Machine-learning estimates, not calculations

wurtzite GaN (P63mc), O on N's site next to interstitial O / estimated HSE06 / pairing energy for (O$_{\mathrm{N}}$–O$_{\mathrm{i}}$)$^{+}$ formed from O$_{\mathrm{N}}^{+}$ + O$_{\mathrm{i}}^{0}$ (positive if bound): 0.4 eV